Surrogate-model predictions

At the surrogate HSE06 level, a complex of Ge replacing a Hf atom and La at a Zr site in HfZrO4 (Pc) (an ordered alloy) (remark: shallow levels aren't counted) shows a +1/0 charge-state transition energy above the VBM of 0.64 eV. According to ML-estimated HSE06, Re replacing a Zr atom paired with substitutional W on the Zr sublattice in monoclinic ZrO2 (remark: shallow levels aren't counted) has a transition level above valence band (+5/+4) of 1.79 eV. At the ML-HSE06 level, Li on Hf's site next to a vacancy of O in m-HfO2 (remark: shallow levels aren't counted) shows a -2/-3 level relative to the VBM of 5.26 eV. At the ML-estimated HSE06 level, one I atom in place of a host N atom next to the Al monovacancy in wurtzite AlN (remark: shallow levels aren't counted) shows an energy of the 0/-1 transition above the valence band top of 2.84 eV.